Surrogate-model predictions

We ran surrogate HSE06 on a complex of O at a Zr site and Si replacing an O atom in monoclinic ZrO2 (space group P21/c) and found that its binding energy of the complex formed via O_Zr(0) + Si_O(+6) → O_Zr–Si_O(+6) is 3 eV.

When chlorine in place of one nitrogen atom paired with a nitrogen vacancy in h-BN (space group P63/mmc) is calculated with ML-HSE06, the binding energy evaluated at mid-gap is 1.19 eV.